| Formula | Space group | Theory | E_form [eV atom⁻¹] |
|---|---|---|---|
| ScGaSi2 | P-3m1 | ML-DFT-r2SCAN | -0.3 |